Estimates, from a fitted model

The room-temperature ML-estimated room-temperature resistivity for Zr0.48Co0.52C is approximately 150 μΩ cm.